Estimates for ideal, clean interfaces

Formula  Method  Remark  Result
film of tetragonal WSi2(101) on Pu2C3-type Y2C3(100)  estimated r2SCAN+rVV10  -  work of interfacial separation 2.36 J/m^2
film of cubic FeNi3(100) on tetragonal Nb21S8(100)  estimated r2SCAN+rVV10  -  work of interfacial separation 4.08 J/m^2
film of monoclinic Ba3As14(010) on 1:2 ordered perovskite Ba3MgNb2O9(11-20)  estimated r2SCAN+rVV10  -  work of interfacial separation 0.95 J/m^2
film of cubic TiIr3(110) on rhombohedral Bi3Se4(0001)  estimated r2SCAN+rVV10  -  work of interfacial separation 2.53 J/m^2
film of orthorhombic Cu2GeTe3(101) on tetragonal LaOF(101)  estimated r2SCAN+rVV10  this method failed a lab check: work of separation  work of interfacial separation 0.77 J/m^2
Cmmm Ta5B6(010) on Im-3m Cs(110)  estimated r2SCAN+rVV10  -  work of interfacial separation 1.01 J/m^2
film of tetragonal Cu2ZnGeS4(001) on cubic MgS(100)  estimated r2SCAN+rVV10  -  work of interfacial separation 0.8 J/m^2
film of C40 NbGe2(0001) on hexagonal SrCuAs(10-10)  estimated r2SCAN+rVV10  this method failed a lab check: work of separation  work of interfacial separation 1.71 J/m^2
Pnnm Ti2Se(100) on P63/mmc ZrNi3(10-11)  estimated r2SCAN+rVV10  -  work of interfacial separation 4.31 J/m^2
film of tetragonal WSi2(001) on tetragonal SrS2(100)  estimated r2SCAN+rVV10  this method failed a lab check: work of separation  work of interfacial separation 1.29 J/m^2
film of tetragonal WSi2(110) on tetragonal LaOF(100)  estimated r2SCAN+rVV10  this method failed a lab check: work of separation  work of interfacial separation 1.22 J/m^2
P63/mcm Zr5Al3C(0001) on P-3m1 BaMg2Sb2(0001)  estimated r2SCAN+rVV10  this method failed a lab check: work of separation  work of interfacial separation 2.55 J/m^2
film of orthorhombic BaAg2(011) on hexagonal Mg(10-11)  estimated r2SCAN+rVV10  -  work of interfacial separation 1.25 J/m^2
film of bcc K(100) on orthorhombic CaTiO3(010)  estimated r2SCAN+rVV10  this method failed a lab check: work of separation  work of interfacial separation 1.15 J/m^2
Pm-3m FeNi3(100) on Fm-3m ZrO2(110)  estimated r2SCAN+rVV10  this method failed a lab check: work of separation  work of interfacial separation 1.76 J/m^2
Cu(111) bonded to SiO2(100) (rutile type)  estimated r2SCAN+rVV10  this method failed a lab check: a work of adhesion's change between two substrates  work of separation (WoS) 0.41 J/m^2
film of hexagonal MoN(11-20) on cubic CoAl(110)  estimated r2SCAN+rVV10  -  work of interfacial separation 3.3 J/m^2
film of rhombohedral KLaTe2(0001) on orthorhombic YCuS2(100)  estimated r2SCAN+rVV10  -  work of interfacial separation 0.27 J/m^2
P212121 KAs(001) on I4/mmm Ca4Sb2O(001)  estimated r2SCAN+rVV10  -  work of interfacial separation 0.46 J/m^2
Pm-3n V3Sn(100) on P63/mmc Lu(10-10)  estimated r2SCAN+rVV10  -  work of interfacial separation 3.17 J/m^2
film of L21 Co2FeAl(100) on mullite-type Bi2Al4O9(001)  estimated r2SCAN+rVV10  this method failed a lab check: work of separation  work of interfacial separation 0.99 J/m^2
film of orthorhombic YGe3(010) on α-Pt2Si(112)  estimated r2SCAN+rVV10  -  work of interfacial separation 3.03 J/m^2
film of C15 YRh2(110) on trigonal MgI2(0001)  estimated r2SCAN+rVV10  this method failed a lab check: work of separation  work of interfacial separation 0.69 J/m^2
P63/mmc Zr2InN(0001) on Fm-3m PbS(100)  estimated r2SCAN+rVV10  this method failed a lab check: work of separation  work of interfacial separation 3.23 J/m^2